Machine-learning estimates, not calculations

Q: What does ML-estimated r²SCAN+rVV10 give for a film of monoclinic NbSe₃(10-1) on rhombohedral InSe(0001) (remark: this method failed a lab check: work of separation)?
A: The work of separation (WoS) is 0.22 J/m2.

Q: What does ML-estimated r²SCAN+rVV10 give for a film of cubic SrTl(111) on CaCu5-type ThIr₅(11-21)?
A: The work of separation (WoS) is 2.59 J/m2.

Task: estimate the ML-estimated r²SCAN+rVV10 result for a film of β′-NbRu(110) on L12 ThRh₃(100).
Answer: work of separation (WoS) 5.46 J/m2

Q: What does ML-estimated r²SCAN+rVV10 give for a film of FeB-type ZrGe(010) on cubic LaRu₂(100)?
A: The work of separation (WoS) is 3 J/m2.

Task: estimate the ML-estimated r²SCAN+rVV10 result for a film of hexagonal Ru(10-11) on Ruddlesden-Popper Ba₂ZrS₄(001) (remark: this method failed a lab check: work of separation).
Answer: work of separation (WoS) 2.04 J/m2

Task: estimate the ML-estimated r²SCAN+rVV10 result for a film of tetragonal FePt(101) on orthorhombic RuB₂(100).
Answer: work of separation (WoS) 3.88 J/m2

Task: estimate the ML-estimated r²SCAN+rVV10 result for a film of cubic Laves phase HfMo₂(111) on marcasite-type NiSb₂(101).
Answer: work of separation (WoS) 3.26 J/m2

Q: What does ML-estimated r²SCAN+rVV10 give for Fm-3m ZrO2(110) on F-43m CdS(110)?
A: The work of separation (WoS) is 0.75 J/m2.

Q: What does ML-estimated r²SCAN+rVV10 give for a film of orthorhombic CaAg(010) on cubic Ta₃Al₂C(100)?
A: The work of separation (WoS) is 2.26 J/m2.

Q: What does ML-estimated r²SCAN+rVV10 give for Fm-3m Ar(111) on R-3c Al2O3(0001)?
A: The work of separation (WoS) is 0.2 J/m2.

Task: estimate the ML-estimated r²SCAN+rVV10 result for a film of orthorhombic ScGe₂(010) on cubic Si(110) (remark: this method failed a lab check: work of separation).
Answer: work of separation (WoS) 2.47 J/m2

Task: estimate the ML-estimated r²SCAN+rVV10 result for a film of trigonal La₂O₂Se(0001) on P-AuBr(001).
Answer: work of separation (WoS) 0.26 J/m2

Task: estimate the ML-estimated r²SCAN+rVV10 result for a film of orthorhombic PbZrO₃(011) on tetragonal YPO₄(100).
Answer: work of separation (WoS) 0.88 J/m2

Task: estimate the ML-estimated r²SCAN+rVV10 result for P6/mmm ScB2(0001) on I-43d Y2C3(110).
Answer: work of separation (WoS) 3.75 J/m2

Task: estimate the ML-estimated r²SCAN+rVV10 result for a film of tetragonal Ba₂CaWO₆(101) on rhombohedral InSe(0001).
Answer: work of separation (WoS) 0.38 J/m2

Task: estimate the ML-estimated r²SCAN+rVV10 result for a film of NiAs-type RhTe(10-10) on palmierite-type Ba₃P₂O₈(0001) (remark: this method failed a lab check: work of separation).
Answer: work of separation (WoS) 0.29 J/m2

Q: What does ML-estimated r²SCAN+rVV10 give for Pm-3m LaPd3(110) on Pbam Y4C5(010)?
A: The work of separation (WoS) is 2.87 J/m2.

Task: estimate the ML-estimated r²SCAN+rVV10 result for the Rh(111)–Zr-ended SrZrO₃(101) (orthorhombic perovskite type) interface (remark: this method failed a lab check: a work of adhesion's change between two substrates).
Answer: interfacial cleavage energy 1.61 J/m2

Task: estimate the ML-estimated r²SCAN+rVV10 result for a film of hexagonal Nb₃Se₄(10-10) on hexagonal Co(10-10).
Answer: work of separation (WoS) 1.71 J/m2

Task: estimate the ML-estimated r²SCAN+rVV10 result for a film of tetragonal TaO₂(100) on rhombohedral MgTiO₃(01-12) (remark: this method failed a lab check: work of separation).
Answer: work of separation (WoS) 2.36 J/m2

Task: estimate the ML-estimated r²SCAN+rVV10 result for R-3m Ti5Al2C3(0001) on Pnnm NiSb2(010).
Answer: work of separation (WoS) 2.9 J/m2

Q: What does ML-estimated r²SCAN+rVV10 give for a film of B2 HoRh(100) on cubic ScN(100) (remark: this method failed a lab check: work of separation)?
A: The work of separation (WoS) is 2.24 J/m2.

Task: estimate the ML-estimated r²SCAN+rVV10 result for Fm-3m Pd(100) on Pm-3m MgAu(110).
Answer: work of separation (WoS) 3.49 J/m2

Task: estimate the ML-estimated r²SCAN+rVV10 result for a film of orthorhombic SrSnO₃(101) on cubic SrO(100).
Answer: work of separation (WoS) 1.21 J/m2